Machine-learning estimates, not calculations

## c-silicon, complex of a Be substitutional and a Pd substitutional
estimated DFT-HSE06 results
E_b (isolated defects minus complex) for (Be_{Si}–Pd_{Si})× formed from Be_{Si}′′ + Pd_{Si}••: 1.95 eV

## 4H-silicon carbide (P63mc, no. 186), complex of a Te dopant on a Si site and a Te dopant on a Si site
ML-predicted DFT-HSE06 results
E_b (isolated defects minus complex) for (Te_{Si}–Te_{Si})•• formed from Te_{Si}• + Te_{Si}•: 0.31 eV

## wurtzite GaN (P63mc), C on N's site next to interstitial Na
surrogate DFT-HSE06 results
E_b (isolated defects minus complex) for (C_{N}–Na_{i})• formed from C_{N}× + Na_{i}•: 0.2 eV

## cubic calcium fluoride, complex of an As dopant on a Ca site and a vanadium interstitial
estimated DFT-HSE06 results
E_b (isolated defects minus complex) for (As_{Ca}–vanadium_{i})••• formed from As_{Ca}• + vanadium_{i}••: -0.2 eV

## monoclinic hafnium oxide, complex of an Al dopant on a Hf site and a Br dopant on an O site
ML-DFT-HSE06 results
E_b (isolated defects minus complex) for Fermi energy at mid-gap: 1.7 eV

## β-gallium oxide (C2/m, no. 12), complex of a Fe dopant on a Ga site and a P dopant on an O site
ML-predicted DFT-HSE06 results
E_b (isolated defects minus complex) for (Fe_{Ga}–P_{O})••• formed from Fe_{Ga}× + P_{O}•••: 0.28 eV

## cubic yttrium oxide, complex of a Sr dopant on an Y site and a F interstitial
surrogate DFT-HSE06 results
E_b (isolated defects minus complex) for (Sr_{Y}–F_{i})• formed from Sr_{Y}× + F_{i}•: 0.77 eV

## C (Fd-3m), Ga on C's site next to Mg on C's site
ML-estimated DFT-HSE06 results
E_b (isolated defects minus complex) for neutral defects: 4.69 eV